At the ML-r2SCAN level, CoNi₃ (P4/nmm) shows a reflectivity for light of wavelength 650 nm of 69.1 %.
According to ML-r2SCAN, Pd₆Ba₂Ga (P4₂/mnm) has a reflectivity for light of wavelength 650 nm of 50.4 %.
At the ML-r2SCAN level, Zr₄BiInC₂ (P6̄m2) shows a reflectivity for light of wavelength 650 nm of 54.3 %.
According to ML-r2SCAN, Sc₂NiRu₃ (R3̄m) has a reflectivity for light of wavelength 650 nm of 70.1 %.
According to ML-r2SCAN, V₈SnSb₂PbC₄ (C2) has a reflectivity for light of wavelength 650 nm of 53.6 %.
According to ML-r2SCAN, Ba₁₂CuPdRu₂Rh₄ (Cmcm) has a reflectivity for light of wavelength 650 nm of 47.7 %.
According to ML-r2SCAN, Ca₂Er₃Mg₁₁Al₆Ga₄Ru₆ (R3m) has a reflectivity for light of wavelength 650 nm of 54.5 %.
According to ML-r2SCAN, Sc₇Mg₅ (Cm) has a reflectivity for light of wavelength 650 nm of 57.4 %.
According to ML-r2SCAN, Sc₄InN₂Bi (Ima2) has a reflectivity for light of wavelength 650 nm of 48.0 %.
According to ML-r2SCAN+rVV10, Ba₂InGeP (P2₁/m) has a reflectivity for light of wavelength 650 nm of 36.0 %.
At the ML-r2SCAN level, Mg₈Rh₂Cu (C2/m) shows a reflectivity for light of wavelength 650 nm of 62.4 %.
At the ML-r2SCAN level, YZn₄In₃ (P4/mmm) shows a reflectivity for light of wavelength 650 nm of 62.6 %.
According to ML-r2SCAN, CrRh₅Cu₂ (I4/mmm) has a reflectivity for light of wavelength 650 nm of 74.6 %.
At the ML-r2SCAN level, La3Cu7Zn2 (R-3m) shows a reflectivity for light of wavelength 650 nm of 65.9 %.
At the ML-r2SCAN level, Zr₃InN (Cmcm) shows a reflectivity for light of wavelength 650 nm of 50.7 %.
At the ML-r2SCAN level, PdGa₅Sn (P4/mmm) shows a reflectivity for light of wavelength 650 nm of 82.3 %.
At the ML-r2SCAN level, La₂MgSn₃ (P3̄m1) shows a reflectivity for light of wavelength 650 nm of 54.0 %.
At the ML-r2SCAN level, Sc₄NiGe₈ (Pmm2) shows a reflectivity for light of wavelength 650 nm of 55.8 %.
According to ML-r2SCAN, PdZn₃ (Pmn2₁) has a reflectivity for light of wavelength 650 nm of 72.3 %.
At the ML-r2SCAN level, LaCu₃Rh₂ (Cmmm) shows a reflectivity for light of wavelength 650 nm of 62.3 %.
At the ML-r2SCAN level, Ba₅In₅As (P6̄m2) shows a reflectivity for light of wavelength 650 nm of 51.9 %.
At the ML-r2SCAN level, Mg₂Rh₃Ca₅ (C2/c) shows a reflectivity for light of wavelength 650 nm of 52.8 %.
According to ML-r2SCAN, Mg₅SbPd₃Pt (Cmm2) has a reflectivity for light of wavelength 650 nm of 64.1 %.
At the ML-r2SCAN level, Ca4Cd3CuPd3Pt9 (Pmm2) shows a reflectivity for light of wavelength 650 nm of 61.3 %.